# Properties predicted by machine learning for real and hypothetical materials (not calculations)

Within ML-r2SCAN with HSE06 band edges, InGaAs2 (001) contacted by MoNi4 (remark: this method failed a lab check) is found to have an electron Schottky barrier of 0.00 eV.